Rough figures, taken from calculations and perturbed at random.

Modelling an I-42m Ag2BaGeS4 (001)/P42/mnm MgTa2O6 (100) stack with approximate r²SCAN+rVV10 with HSE06 band edges, one finds that the Ev(Ag2BaGeS4) - Ev(MgTa2O6) is about 2.8 eV.
As for a P63cm GdInO3 (10-10)/Cmc21 Ag2GeS3 (010) stack (remark: 4f levels left out), the Ev(GdInO3) - Ev(Ag2GeS3) with approximate r²SCAN+rVV10 with HSE06 band edges comes out at -2.12 eV.
For a R-3c InF3 (0001)/Pnma SrCaSn (001) stack, we find the approximate r²SCAN+rVV10 with HSE06 band edges Ev(InF3) - Ev(SrCaSn) to be -6.32 eV.
The entry for a Fm-3m Xe (110)/C2/m Al2O3 (100) stack records the approximate r²SCAN+rVV10 with HSE06 band edges Ev(Xe) - Ev(Al2O3) as -0.1 eV.
In this work, the Ev(HfO2) - Ev(C) for a Fm-3m HfO2 (110)/Fd-3m C (110) stack at the approximate r²SCAN+rVV10 with HSE06 band edges level is about -3.3 eV.
In this work, the Ev(InGaAs2) - Ev(BAs) for a P-4m2 InGaAs2 (112) [zincblende (110)]/F-43m BAs (110) stack at the approximate r²SCAN+rVV10 with HSE06 band edges level is about 0.13 eV.
Approximate r²SCAN+rVV10 with HSE06 band edges Ev(CaF2) - Ev(Sr3BiN) for a Fm-3m CaF2 (110)/Pm-3m Sr3BiN (110) stack: -6.99 eV.
We consider a Fd-3m C (110)/P-1 In4Sn3O12 (001) stack, for which the approximate r²SCAN+rVV10 with HSE06 band edges Ev(C) - Ev(In4Sn3O12) is 1.05 eV.
The Ev(In4Te3) - Ev(CdZnTe2) obtained with approximate r²SCAN+rVV10 with HSE06 band edges for Pnnm In4Te3(010) on P-4m2 CdZnTe2(100) [zincblende (110)] is about 0.87 eV.
Next is a Pna21 BeSiN2 (100)/P21 Te2O5 (10-1) stack, where approximate r²SCAN+rVV10 with HSE06 band edges puts the Ev(BeSiN2) - Ev(Te2O5) at 0.1 eV.
In the case of Fm-3m MnS(100) on P63/mmc YCuO2(10-10), the Ev(MnS) - Ev(YCuO2) from approximate r²SCAN+rVV10 with HSE06 band edges is 0.8 eV.
Method: approximate r²SCAN+rVV10 with HSE06 band edges; property: Ev(PbCl2) - Ev(Ca3SiO); structure: a Pnma PbCl2 (100)/Pnma Ca3SiO (100) stack; value: -4.18 eV.
